ML-r²SCAN+U predicts that Co2NaF6 (P312, trigonal) has an elastic constant (C12) of 51 GPa.